| Formula | Symmetry | Method | Cohesive energy (E_coh) [eV/atom] |
|---|---|---|---|
| MgTi7N3 | Cmmm | ML-r²SCAN+rVV10 | 5.7 |
| Ni5Be3Si2 | I4/m, No. 87 | ML-DFT-r2SCAN | 4.8 |
| Cs2TmLuAl4Si4Ru8 | R-3m, No. 166 | ML-DFT-r2SCAN | 5.3 |
| Ac3La12Mg6In3Ga5Ni4 | P-4m2, No. 115 | ML-DFT-r2SCAN | 3.7 |
| Y5ZrN6 | C2/m, No. 12 | ML-DFT-r2SCAN | 6.6 |
| MgZn3(CO3)4 | R-3, No. 148 | ML-DFT-r2SCAN | 5.3 |
| BaBr2F8 | I-4, No. 82 | ML-DFT-r2SCAN | 2.8 |
| NiIn31Sb32 | P-43m, No. 215 | ML-r²SCAN+rVV10 | 3.0 |
| SrZnOSe | Pca21, No. 29 | ML-DFT-r2SCAN | 4.1 |
| Ca5Ti2N6 | C2/c | ML-DFT-r2SCAN | 5.1 |
| Sr5Ti2N6 | P-1, No. 2 | ML-DFT-r2SCAN | 4.9 |
| KNOF2 | Pnma, No. 62 | ML-r²SCAN+rVV10 | 3.5 |
| FeTa11CSi3B14 | Pmmn | ML-DFT-r2SCAN | 7.4 |
| Al2UO6 | C2/m, No. 12 | ML-DFT-r2SCAN | 6.6 |
| Ba2Zn5In5 | Amm2, No. 38 | ML-DFT-r2SCAN | 2.2 |
| KSrSnNbO6 | P21, No. 4 | ML-r²SCAN+rVV10 | 5.8 |
| HfTe | P-6m2, No. 187 | ML-DFT-r2SCAN | 5.1 |
| CdIn3C2 | Pmma, No. 51 | ML-DFT-r2SCAN | 3.9 |
| LiMg2Ga5S10 | I-4, No. 82 | ML-r²SCAN+rVV10 | 3.9 |
| Zr2InAl5 | P4/mmm, No. 123 | ML-DFT-r2SCAN | 4.4 |
| TiMg2 | Fd-3m, No. 227 | ML-DFT-r2SCAN | 2.6 |
| Ca5Al9Pd6Ru5 | P-1, No. 2 | ML-DFT-r2SCAN | 4.6 |
| Hf36Se18SbP17 | P-3m1 | ML-DFT-r2SCAN | 6.0 |
| Cu3W2Os2 | C2/c | ML-DFT-r2SCAN | 6.2 |
| Ga4Al | I4/m | ML-DFT-r2SCAN | 2.8 |
| TiMnNiIr7Os | I4/mmm, No. 139 | ML-r²SCAN+rVV10 | 7.0 |
| La2PdZn3 | Pmm2, No. 25 | ML-DFT-r2SCAN | 3.3 |
| Ba4RuNbO8 | Cmmm, No. 65 | ML-DFT-r2SCAN | 5.9 |
| P10H8F3NO3Se | P21, No. 4 | ML-r²SCAN+rVV10 | 3.7 |
| Sc5TaPt6 | Immm, No. 71 | ML-DFT-r2SCAN | 6.3 |
| NiPd6Cu | P4/mmm | ML-DFT-r2SCAN | 4.2 |
| Os9Te8 | P4mm | ML-DFT-r2SCAN | 5.2 |